Properties predicted by machine learning for real and hypothetical materials.

ML-r2SCAN run on CGeSi2Ta2Zr [Amm2] finished: estimated E_gap = 0.00 eV
ML-r2SCAN+rVV10 run on Br12MgPt2Sr [I4/mmm] finished: hole eff. mass = 2.65 m₀
ML-r2SCAN run on Ag2Se4SiSr [Pna21] finished: B0 = 42.3 GPa
ML-r2SCAN+rVV10 run on Bi [R-3m], dilute Ru dopant finished: solution enthalpy referenced to the pure solute element = 2.42 eV
ML-r2SCAN with HSE06's shift run on amorphous 59.1SiO2-33.3BaO-7.5Al2O3 (mol%) (remark: a learned potential made the glass; this method failed a lab check) finished: estimated Tauc gap energy ET = 6.18 eV
ML-r2SCAN run on Ag4V3 [C2/m] finished: ωp = 3.02 eV
ML-r2SCAN run on Ag3NSO3 [R3c], at 300 K finished: κL (isotopically pure) = 0.83 W/(m·K)
ML-HSE06 on a learned potential's paths run on MgMoO4 [P2/c], vacancy-mediated Mg self-diffusion, ion charge: 2, path: the easiest finished: diffusion barrier = 1.52 eV
ML-r2SCAN run on Li17N17Zr9 (11-20) [P3m1] finished: specific surface energy = 1.50 J/m²
ML-r2SCAN with HSE06's shift run on amorphous Ge7As13Te53Se27 (remark: a learned potential made the glass; this method failed a lab check) finished: estimated Tauc gap energy ET = 0.80 eV
ML-r2SCAN run on Au5Rh9 (31-1) [C2/m] finished: workfunction = 5.14 eV
ML-r2SCAN run on Al6Ba4O12Se [I-43m] finished: hole eff. mass = 13.1 m₀
ML-r2SCAN+rVV10 run on hexagonal Ti2GaC(0001)/orthorhombic Y3TaO7(010) (remark: this method failed a lab check) finished: interface separation energy = 2.09 J/m²
ML-r2SCAN+rVV10 run on Sb [R-3m], dilute Mo dopant finished: solution enthalpy referenced to the pure solute element = 2.26 eV
ML-r2SCAN run on CsMn2O8Tl [P21] finished: static k value = 7.6
ML-r2SCAN run on Ag6Ge4Nb2Ta3 [P6422] finished: B0 = 151 GPa
ML-r2SCAN+rVV10 run on amorphous Sb36S43Se21 (remark: a learned potential made the glass) finished: Young's modulus of elasticity = 20.2 GPa
ML-r2SCAN with HSE06 band edges run on BaHfN2 [P4/nmm], S_{N} center, growth conditions giving the lowest defect formation energy (remark: further charges may be stable) finished: defect formation enthalpy with the Fermi energy at midgap = 1.05 eV
ML-r2SCAN+rVV10 with HSE06 band edges run on pyrite CuS2(100)/cubic BaSnO3(100) stack, fit 3 (remark: this method failed a lab check) finished: n-type SBH = 1.33 eV
ML-r2SCAN+rVV10 run on amorphous Sn18Ge32Se50 (remark: a learned potential made the glass) finished: mass density = 5.11 g/cc
ML-r2SCAN+U run on Cu3(BO3)2 [P-62m], (10-10) surface finished: specific surface energy = 0.58 J/m²
an ML model of a dielectric-dependent hybrid with spin–orbit coupling run on β-Ga1.5In0.5O3–β-Ga1.25Al0.75O3 heterointerface on a (010) β-Ga2O3 substrate (remark: this method failed a lab check) finished: VBO (first layer relative to the second layer) = 0.01 eV
an ML model of a calculation of effective masses (r2SCAN on HSE06+D3's structure, without spin-orbit coupling) run on AlHS [Pbca] finished: direction-averaged hole mass = 2.01 m₀
ML-HSE06 run on C6H14N2O9 (100) [C2/c], from the bulk band edges finished: IP = 7.05 eV